A fitted model's guesses for known or invented materials (not calculations)

According to ML-r2SCAN+rVV10, EuCuTeF (space group P4/nmm, No. 129) (at a temperature of 300 K) has a monoisotopic lattice thermal conductivity of 1.4 W m-1 K-1.
According to ML-r²SCAN, InSm7O12 (space group P-1) (at 300 K) has a monoisotopic lattice thermal conductivity of 6 W m-1 K-1.